Crystal & Symmetry & Functional & Resistivity at 300 K [μΩ cm] \\
\hline
CoTe2 & P-3m1 & ML-r2SCAN & 27.5 \\
Ga$_2$PtNb & P4/mmm & ML-r2SCAN & 14.5 \\
Sn$_4$Hg & P4/mmm & ML-PBEsol & 15.7 \\
Ga$_3$La$_7$N$_2$ & Pmm2 & ML-r2SCAN & 181 \\
Mn$_2$DyNaP$_3$ & P31m & ML-r2SCAN & 93 \\
ErAl3 & P63/mmc & ML-r2SCAN & 13.5 \\
Ca4LaC2 & Cmcm & ML-r2SCAN & 56 \\
NiSmSb & P6$_3$/mmc & ML-r2SCAN & 42.1 \\
Yb5Hf5In2Sn3B9 & Pnma & ML-r2SCAN & 44.5 \\
Be2CrC & R-3 & ML-r2SCAN & 55 \\
Hf$_7$Sc$_4$P$_5$Au$_2$N$_2$ & P$\bar{1}$ & ML-PBEsol & 73 \\
W$_3$Rh$_2$Fe$_2$Mn & P$\bar{6}$ & ML-PBEsol + spin-orbit coupling & 53 \\
AlRu$_2$B & P1 & ML-PBEsol & 60 \\
Y$_4$Se$_3$ & Cmmm & ML-r2SCAN & 68 \\
Sc2S & I4/mmm & ML-PBEsol + spin-orbit coupling & 45.4 \\
YbAgSe2 & P212121 & ML-PBEsol & 81 \\
La10Ga10Ag21Ru & P2/m & ML-r2SCAN & 97 \\
Al$_7$Au$_2$Mg$_3$ & R$\bar{3}$m & ML-PBEsol & 13.2 \\
Co9Ge2P6Pb & Cc & ML-PBEsol & 52 \\
FeTaTi$_{18}$C$_{20}$ & I4/m & ML-r2SCAN & 25.9 \\
Pd$_2$Li$_9$Na$_6$O$_3$ & P$\bar{3}$1m & ML-r2SCAN & 14.4 \\
PtMgBa & Pnma & ML-r2SCAN & 35.3 \\
Ti$_3$Ge$_2$ & P4/mbm & ML-r2SCAN & 44.7 \\
PmLu$_5$Si$_6$Pd$_6$Pb & R$\bar{3}$m & ML-PBEsol & 38.0 \\